# Surrogate-model predictions for real and hypothetical materials

Calculations on a sulfur self-interstitial in ordered Mg0.25Cd0.75S (I-42m, #121) with ML-r²SCAN with HSE06 band edges (remark: further charges may be stable) yield a (+1/0) donor level above the valence band of 0.6 eV. Calculations on silicon at the aluminum position in defect-spinel Al2S3 with ML-DD-RSH-CAM (remark: further charges may be stable) yield a (+1/0) donor level above the valence band of 2.6 eV. With ML-HSE06, we obtain for Si on Al's site in InAlTe3 (Cc) (remark: further charges may be stable) a (+1/0) donor level above the valence band of 1.2 eV. Calculations on molybdenum at the vanadium position in strontium vanadium nitride (Sr2VN3) (C2/c, #15) with ML-r²SCAN with HSE06 band edges (remark: further charges may be stable) yield a (+1/0) donor level above the valence band of 2.3 eV. With ML-HSE06, we obtain for Mn on Ga's site in GaN (P63mc) (remark: further charges may be stable) a (+1/0) donor level above the valence band of 0.9 eV. With ML-r²SCAN with HSE06 band edges, we obtain for calcium at the sodium position in sodium silver oxide (Na3AgO2) (Ibam, #72) (remark: further charges may be stable) a (+1/0) donor level above the valence band of 2.0 eV. With ML-DD-RSH-CAM, we obtain for hydrogen in an interstitial position in ordered In0.75Al0.25P (Cm, #8) (remark: further charges may be stable) a (+1/0) donor level above the valence band of 1.3 eV. With ML-DD-RSH-CAM, we obtain for a vacant oxygen site in lithium niobium oxide (LiNbO3) (R3c, #161) (remark: further charges may be stable) a (+1/0) donor level above the valence band of 5.3 eV. Calculations on interstitial H in InGaO3 (P63/mmc) with ML-HSE06 (remark: further charges may be stable) yield a (+1/0) donor level above the valence band of 3.3 eV. Calculations on aluminum at the arsenic position in Ca3Sn4Hg3Ge2As12 (C2, #5) with ML-HSE06 (remark: further charges may be stable) yield a (+1/0) donor level above the valence band of 0.2 eV. Calculations on an oxygen self-interstitial in Ba2SiO4 (Pnma, #62) with ML-HSE06 (remark: further charges may be stable) yield a (+1/0) donor level above the valence band of 0.9 eV. With ML-r²SCAN with HSE06 band edges, we obtain for K on O's site in KV4O10F (Cm) (remark: further charges may be stable) a (+1/0) donor level above the valence band of 2.4 eV. Calculations on hafnium at the strontium position in SrGeSe2 (I-42d, #122) with ML-HSE06 (remark: further charges may be stable) yield a (+1/0) donor level above the valence band of 1.0 eV. With ML-DD-RSH-CAM, we obtain for strontium on the nitrogen site in strontium tantalum nitride (Sr2TaN3) (Cmcm, #63) (remark: further charges may be stable) a (+1/0) donor level above the valence band of 2.3 eV. Calculations on fluorine at the oxygen position in rubidium zirconium oxide (Rb2ZrO3) (Cmcm, #63) with ML-DD-RSH-CAM (remark: further charges may be stable) yield a (+1/0) donor level above the valence band of 6.3 eV. With ML-r²SCAN with HSE06 band edges, we obtain for lanthanum at the strontium position in strontium zinc oxide (Sr2ZnO3) (Pnma, #62) (remark: further charges may be stable) a (+1/0) donor level above the valence band of 4.3 eV. With ML-r²SCAN+rVV10 with HSE06 band edges, we obtain for fluorine at the selenium position in Al2AsSe4 (P4/nnc, #126) (remark: further charges may be stable) a (+1/0) donor level above the valence band of 1.5 eV. With ML-r²SCAN with HSE06 band edges, we obtain for interstitial Te in Cu3TaTe4 (P21/c) (remark: further charges may be stable) a (+1/0) donor level above the valence band of 0.3 eV. With ML-DD-RSH-CAM, we obtain for nitrogen at the oxygen position in copper magnesium aluminum oxide (CuMgAlO3) (R3m, #160) (remark: further charges may be stable) a (+1/0) donor level above the valence band of 0.8 eV. With ML-HSE06, we obtain for Ba on Cs's site in Cs2NaGaF6 (R-3m) (remark: further charges may be stable) a (+1/0) donor level above the valence band of 7.5 eV. Calculations on F on S's site in CaS (Fm-3m) with ML-HSE06 (remark: further charges may be stable) yield a (+1/0) donor level above the valence band of 3.4 eV. Calculations on a vacant phosphorus site in Si2B11P (Cm, #8) with ML-DD-RSH-CAM (remark: further charges may be stable) yield a (+1/0) donor level above the valence band of 1.3 eV. Calculations on F vacancy in LaYF6 (P42/m) with ML-DD-RSH-CAM (remark: further charges may be stable) yield a (+1/0) donor level above the valence band of 8.9 eV. Calculations on strontium at the silver position in calcium silver bromide (CaAg2Br4) (I4_1/a, #88) with ML-r²SCAN with HSE06 band edges (remark: further charges may be stable) yield a (+1/0) donor level above the valence band of 3.1 eV.